Surrogate-model predictions

P63/mmc Ti2AlC(0001) on Fm-3m Ca(110) by estimated r²SCAN+rVV10 -> work of separation 1.84 J/m²
hexagonal MoC (10$\bar{1}$0)/cubic HfPdSn (100) stack by estimated r²SCAN+rVV10 (remark: this method failed a lab check: work of separation) -> work of separation 3.27 J/m²
δ-Ni$_{2}$Si (001)/cubic PtAl (100) stack by estimated r²SCAN+rVV10 -> work of separation 3.03 J/m²
cuprite Cu$_{2}$O (111)/hexagonal LiO (0001) stack by estimated r²SCAN+rVV10 -> work of separation 1.17 J/m²
pyrite-type PdAs$_{2}$ (111)/cubic NiAl (111) stack by estimated r²SCAN+rVV10 -> work of separation 3.25 J/m²
B2 ErMg (111)/hexagonal WN (10$\bar{1}$0) stack by estimated r²SCAN+rVV10 -> work of separation 3.1 J/m²
P6/mmm VB2(10-11) on I4/mcm Ta2Ni(101) by estimated r²SCAN+rVV10 -> work of separation 4.6 J/m²
tetragonal Cr$_{5}$B$_{3}$ (001)/orthorhombic Ti$_{6}$Ge$_{5}$ (010) stack by estimated r²SCAN+rVV10 -> work of separation 4.87 J/m²
tetragonal BiOCl (001)/rhombohedral BaTiO$_{3}$ (11$\bar{2}$0) stack by estimated r²SCAN+rVV10 -> work of separation 0.44 J/m²
L12 VIr$_{3}$ (110)/scheelite-type CaZnF$_{4}$ (001) stack by estimated r²SCAN+rVV10 (remark: this method failed a lab check: work of separation) -> work of separation 1.29 J/m²
rhombohedral LaCuO$_{3}$ (10$\bar{1}$4)/rock-salt KH (110) stack by estimated r²SCAN+rVV10 (remark: this method failed a lab check: work of separation) -> work of separation 1.05 J/m²
tetragonal CdSnP$_{2}$ (110)/tetragonal Cu$_{2}$HgSiTe$_{4}$ (110) stack by estimated r²SCAN+rVV10 -> work of separation 0.87 J/m²